Machine-learning estimates, not calculations

We ran estimated HSE06 hybrid DFT on Mo on Zr's site next to S on O's site in ZrSiO4 (space group I41/amd) (remark: shallow levels aren't counted) and found that its acceptor ionization energy (-/0) is 4.97 eV. We ran estimated HSE06 hybrid DFT on Si_i migration in GaP (gallium phosphide) (doubly positive) and found that its migration barrier is 1.27 eV. When a substitutional Mg dopant adjacent to the F interstitial in cubic diamond (C) is calculated with ML-estimated HSE06 hybrid DFT, the pairing energy (positive means attraction) for Mg_C (q = -2) + F_i (q = -1) → (Mg_C–F_i) (q = -3) is -1.09 eV. We ran ML-estimated HSE06 hybrid DFT on Hf replacing C adjacent to a missing C atom in 4H-SiC (remark: shallow levels aren't counted) and found that its (2-/-) charge transition level below the CBM is 0.28 eV. When La replacing Ge adjacent to Ti replacing Ge in α-quartz GeO2 (space group P3121) is calculated with ML-estimated HSE06 hybrid DFT, the pairing energy (positive means attraction) for La_Ge (q = +2) + Ti_Ge (q = 0) → (La_Ge–Ti_Ge) (q = +2) is 0.62 eV. We ran surrogate HSE06 hybrid DFT on W replacing Ce adjacent to Zr replacing Ce in ceria (CeO2) (remark: shallow levels aren't counted) and found that its (2-/-) charge transition level below the CBM is 0.06 eV. When P on Si's site next to interstitial Co in diamond cubic Si (space group Fd-3m) is calculated with ML-estimated HSE06 hybrid DFT, the pairing energy (positive means attraction) for P_Si (q = +1) + Co_i (q = +1) → (P_Si–Co_i) (q = +2) is -0.53 eV. When Ge on Ga's site next to interstitial Cr in wurtzite GaN (space group P63mc) is calculated with estimated HSE06 hybrid DFT, the pairing energy (positive means attraction) for Ge_Ga (q = +1) + Cr_i (q = 0) → (Ge_Ga–Cr_i) (q = +1) is 0.2 eV. When Ca on Si's site next to P on Ge's site in zinc-blende SiGe (space group F-43m) (an ordered alloy) is calculated with ML-HSE06 hybrid DFT (remark: shallow levels aren't counted), the acceptor ionization energy (-/0) is 0.28 eV. When a Ga interstitial adjacent to the Li interstitial in β-Ga2O3 is calculated with surrogate HSE06 hybrid DFT, the pairing energy (positive means attraction) for Ga_i (q = +1) + Li_i (q = +1) → (Ga_i–Li_i) (q = +2) is -0.13 eV. We ran ML-estimated HSE06 hybrid DFT on As replacing Al adjacent to a missing La atom in rhombohedral AlLaO3 (remark: shallow levels aren't counted) and found that its (0/+) charge transition level above the VBM is 0.36 eV. When P replacing Zn adjacent to the C interstitial in ZnO (zinc oxide) is calculated with estimated HSE06 hybrid DFT, the pairing energy (positive means attraction) for P_Zn (q = +3) + C_i (q = 0) → (P_Zn–C_i) (q = +3) is 0.87 eV. We ran estimated HSE06 hybrid DFT on Ge replacing In adjacent to a missing Zn atom in InGaZnO4 (indium gallium zinc oxide) (space group P2/m) (atomically ordered alloy) and found that its pairing energy (positive means attraction) for Ge_In (q = +1) + V_Zn (q = +1) → (Ge_In–V_Zn) (q = +2) is -0.14 eV. We ran ML-HSE06 hybrid DFT on Mg replacing In adjacent to the Cu interstitial in bixbyite In2O3 and found that its pairing energy (positive means attraction) for neutral defects is 2.67 eV. When F on O's site next to interstitial Cu in monoclinic HfO2 (space group P21/c) is calculated with ML-HSE06 hybrid DFT, the pairing energy (positive means attraction) for neutral defects is 1.45 eV. When Cu replacing Sc adjacent to F replacing O in C-type Sc2O3 is calculated with surrogate HSE06 hybrid DFT, the pairing energy (positive means attraction) for neutral defects is 4.47 eV.